Li$_{2}$SrPH [Cmcm, no. 63] by ML-r²SCAN (remark: without LO-TO splitting) -> top optical phonon 944 cm-1
Mg$_{30}$ZnMnO$_{32}$ [P4/mmm, no. 123] by ML-r2SCAN+U (remark: without LO-TO splitting) -> top optical phonon 640 cm-1
KGd(CS$_{3}$)F$_{2}$ [Fddd, no. 70] by ML-r²SCAN (remark: without LO-TO splitting) -> top optical phonon 1233 cm-1
CsCl-type RbCl by ML-r2SCAN+rVV10 (remark: without LO-TO splitting) -> top optical phonon 118 cm-1
Ba$_{2}$HoBe$_{2}$Sn$_{4}$P$_{13}$ [P4$_{2}$/mmc, no. 131] by ML-r²SCAN (remark: without LO-TO splitting) -> top optical phonon 537 cm-1
Ga$_{2}$Al$_{2}$Sb$_{2}$O$_{9}$ [Pbam, no. 55] by ML-r²SCAN (remark: without LO-TO splitting) -> top optical phonon 914 cm-1
K$_{2}$TeS$_{2}$ [Cmc2$_{1}$, no. 36] by ML-r2SCAN+rVV10 (remark: without LO-TO splitting) -> top optical phonon 324 cm-1
BeGa$_{2}$GeN$_{4}$ [C222$_{1}$, no. 20] by ML-r²SCAN (remark: without LO-TO splitting) -> top optical phonon 801 cm-1